Estimates only: a machine-learned model predicted what each named method would give, and no value below is a calculation or measurement. Some random noise has been added.

Result for the W/Si (100) interface with substitutional indium on the Si site (remark: an idealized interface), ML-DFT-r2SCAN level, minimum segregation energy (interface minus semiconductor interior, at the most favourable site): about -1.06 eV.
What does ML-DFT-r2SCAN give for the dopant segregation energy (best interface site relative to the semiconductor interior, negative if the interface is preferred) of a single sodium interstitial placed at the LaB<sub>6</sub> (relaxed from COD 2104747)-on-Si (111) interface (remark: an idealized interface)? about -0.87 eV.
For a single chromium interstitial at the boundary between Si (100) and a film of Pt<sub>5</sub>Ga<sub>3</sub> (remark: an idealized interface), the solute segregation energy (energy with the dopant at its preferred interface site less that with it in the semiconductor) expected from ML-DFT-r2SCAN is about -2.0 eV.
Turning to an extra manganese atom between lattice sites at the junction of Ir<sub>2</sub>Si and Si (111) (remark: an idealized interface), the ML-DFT-r2SCAN bulk-to-interface segregation energy amounts to about -1.6 eV.
The ML-DFT-r2SCAN functional places the interfacial dopant segregation energy for carbon on a host lattice site placed at the Rh<sub>2</sub>Sn-on-Si (111) interface (remark: an idealized interface) at -0.86 eV.
The ML-DFT-r2SCAN prediction for the interfacial dopant segregation energy of indium substituting for Si at an interface site in the VSi<sub>2</sub>/SiGe (100) stack (remark: an idealized interface) is -1.0 eV.
The table lists the ML-DFT-r2SCAN best-site segregation energy (interface minus semiconductor interior) for an interstitial ruthenium atom placed at the TaB<sub>2</sub> (AlB2 type)-on-Si (110) interface (remark: an idealized interface) as about -2.23 eV.
Evaluating the interface segregation energy (referenced to the dopant inside the semiconductor, negative if the best interface site attracts it) for sulfur occupying one Si site at the buried interface of Lu-covered Si (110) (remark: an idealized interface) with ML-DFT-r2SCAN gives -4.11 eV.
Checked the ML-DFT-r2SCAN solute segregation energy (energy with the dopant at its preferred interface site less that with it in the semiconductor) for a substitutional indium atom at the V<sub>2</sub>B<sub>3</sub>/Si (100) interface (remark: an idealized interface) and got -1.24 eV.
Question: For an interface between Sc<sub>3</sub>Si<sub>5</sub> and Si (100) containing zinc at an interstitial site (remark: an idealized interface), what is the minimum segregation energy (interface minus semiconductor interior, at the most favourable site) in ML-DFT-r2SCAN? Answer: about -2.4 eV.
For one niobium atom in an interstitial position at the plane of contact between Mo<sub>3</sub>Ge and Si (110) (remark: an idealized interface), the ML-DFT-r2SCAN segregation energy (best interface site versus semiconductor bulk, negative values favour pile-up) is -2.7 eV.
According to ML-DFT-r2SCAN, the segregation energy (energy change on moving the dopant from inside the semiconductor to its most stable interface site) for interstitial sodium at the Si (111) face beneath a layer of YGe (remark: an idealized interface) equals about -0.3 eV.
